Values estimated by a neural network for materials that may not exist (not first-principles results)

Al<sub>6</sub>PtGd<sub>2</sub>Ge<sub>4</sub> (R-3m) by ML-r2SCAN meta-GGA → reflectivity at the dip 44.5 %
S<sub>2</sub>InSn<sub>2</sub> (I4<sub>1</sub>/amd) by ML-r2SCAN meta-GGA → reflectivity at the dip 38.4 %
TiTa15 (Pm-3m) by ML-r2SCAN meta-GGA → reflectivity at the dip 35.6 %
La<sub>5</sub>BaTe<sub>6</sub> (C2/m) by ML-r2SCAN+rVV10 → reflectivity at the dip 11.3 %
Pt<sub>2</sub>Ti<sub>3</sub> (P4/mmm) by ML-r2SCAN meta-GGA → reflectivity at the dip 43.4 %
Bi<sub>3</sub>ZnPt<sub>4</sub>Y<sub>2</sub> (P-4m2) by ML-r2SCAN meta-GGA → reflectivity at the dip 44.7 %
Pt<sub>6</sub>La<sub>2</sub>P<sub>3</sub> (I4<sub>1</sub>/amd) by ML-r2SCAN meta-GGA → reflectivity at the dip 40.1 %
V<sub>8</sub>Sc<sub>12</sub>C<sub>19</sub> (P2/m) by ML-r2SCAN meta-GGA → reflectivity at the dip 40.2 %
Ir<sub>2</sub>Ba<sub>2</sub>Ge<sub>3</sub> (C2/m) by ML-r2SCAN meta-GGA → reflectivity at the dip 37.8 %
TiFeRhAl (F-43m) by ML-r2SCAN meta-GGA → reflectivity at the dip 50.0 %
Ni2PtIn (P21/m) by ML-r2SCAN meta-GGA → reflectivity at the dip 49.9 %
ZnCo<sub>2</sub>Ti<sub>2</sub> (P4/mbm) by ML-r2SCAN meta-GGA → reflectivity at the dip 53.3 %
VCr<sub>3</sub>SiPt<sub>6</sub>Rh<sub>6</sub> (P3m1) by ML-r2SCAN meta-GGA → reflectivity at the dip 62.4 %
Cu<sub>12</sub>Ga<sub>2</sub>Mg<sub>3</sub>Y<sub>10</sub>Ca<sub>3</sub> (Cmmm) by ML-r2SCAN meta-GGA → reflectivity at the dip 39.3 %
Mg8BC5 (R-3m) by ML-r2SCAN meta-GGA → reflectivity at the dip 17.5 %
LaSr<sub>3</sub>Te<sub>4</sub> (Cmmm) by ML-r2SCAN+rVV10 → reflectivity at the dip 10.9 %
Li4Mg2In3F18 (Fd-3m) by ML-r2SCAN+U → reflectivity at the dip 2.3 %
In<sub>2</sub>Pd<sub>8</sub>Y (C2/m) by ML-r2SCAN meta-GGA → reflectivity at the dip 50.3 %
Ga<sub>2</sub>PdBa<sub>2</sub> (C2/m) by ML-r2SCAN meta-GGA → reflectivity at the dip 37.8 %
Mo4InBeC2 (P-6m2) by ML-r2SCAN meta-GGA → reflectivity at the dip 44.3 %
ZnMnRu<sub>2</sub>Sc<sub>4</sub> (R-3m) by ML-r2SCAN meta-GGA → reflectivity at the dip 41.6 %
Rh<sub>4</sub>MoTi<sub>5</sub> (P4/mmm) by ML-r2SCAN meta-GGA → reflectivity at the dip 47.6 %
Zn2Sn2P3N (P-3m1) by ML-r2SCAN meta-GGA → reflectivity at the dip 32.9 %
SrAsGe<sub>3</sub> (Cmcm) by ML-r2SCAN meta-GGA → reflectivity at the dip 46.1 %
TmBSn (P6<sub>3</sub>/mmc) by ML-r2SCAN meta-GGA → reflectivity at the dip 47.2 %
Ta<sub>3</sub>ZrC<sub>4</sub> (Cmmm) by ML-r2SCAN meta-GGA → reflectivity at the dip 25.8 %
InPtNiZr (F-43m) by ML-r2SCAN meta-GGA → reflectivity at the dip 38.8 %
GaNiRhHf (I-4m2) by ML-r2SCAN meta-GGA → reflectivity at the dip 45.8 %
TePd<sub>2</sub>As<sub>2</sub> (P4/nmm) by ML-r2SCAN meta-GGA → reflectivity at the dip 53.6 %
InPdIrTi (I-4m2) by ML-r2SCAN meta-GGA → reflectivity at the dip 49.8 %
AuPt<sub>2</sub>V<sub>4</sub>Ti<sub>4</sub>Cs<sub>3</sub> (R3m) by ML-r2SCAN meta-GGA → reflectivity at the dip 45.1 %
Rh<sub>3</sub>ScBa<sub>2</sub>P<sub>4</sub> (P-4m2) by ML-r2SCAN meta-GGA → reflectivity at the dip 32.1 %